* ZrSiO4 (zirconium orthosilicate) [I41/amd], arsenic on the silicon site (As_{Si}): ML-r2SCAN (remark: further charges may be stable) (0/+) defect level above the top of the valence band 4.45 eV
* amorphous Si63Y27Al10 oxide: ML-r2SCAN (remark: a learned potential made the glass) low-frequency dielectric constant 7.6
* AlInAg2O4 [P-3m1]: ML-r2SCAN ε∞ (r2SCAN) 5.24
* Ta2Ca4O9 [P-3c1]: ML-r2SCANh (remark: without LO-TO splitting) highest optical phonon frequency at Γ 785 cm-1
* PbAl2O4 (lead aluminate) [Ama2], nitrogen on the oxygen site (N_{O}): an ML model of the study of a defect (r2SCAN, against HSE06's band edges) (remark: further charges may be stable) mid-gap defect formation energy in the most favourable chemical-potential limit 3.05 eV
* melt-quenched amorphous 36Lu2O3-24Ta2O5-40HfO2 (mol%): ML-r2SCAN+rVV10 (remark: a learned potential made the glass) per-atom formation energy -3.55 eV/atom
* In0.1875Al0.8125As0.8125P0.1875/In0.0625Al0.9375As on GaAs(001): ML-HSE06+SOC (remark: this method failed a lab check) Ec(In0.0625Al0.9375As) - Ec(In0.1875Al0.8125As0.8125P0.1875) 0.00 eV
* ordered SrTe0.25S0.75 [R-3m]: ML-r2SCAN+rVV10 orientation-averaged linear expansion coefficient α(300 K) 13.4 ×10⁻⁶ K⁻¹
* Mn2Pd2PtCu2 [P-1]: ML-r2SCAN incompressibility 160 GPa
* V2Ta2Te7 [P21/m]: ML-PBEsol+SOC room-temperature resistivity 224 uOhm cm
* Na6SbAsS8 [Amm2]: ML-G0W0 with spin-orbit coupling predicted E_gap 3.63 eV
* RhPS3 (2L): ML-r2SCAN+rVV10 (remark: this method failed a lab check) work of separation W_sep 0.307 J/m²
* BaSnGeIrAu2 [P63/mmc]: ML-r2SCAN heat of formation -0.43 eV/atom
* C6H4N6O8Pb3 [C2/c], H migration by the vacancy mechanism, charge: 1, path: the easiest: ML-HSE06 on a learned potential's paths migration energy 0.85 eV
* Ni9VZr2 [P4/mmm]: ML-PBEsol rigidity modulus 89 GPa
* SrPd7Sb2P2 [C2/m]: ML-r2SCAN heat of formation -0.59 eV/atom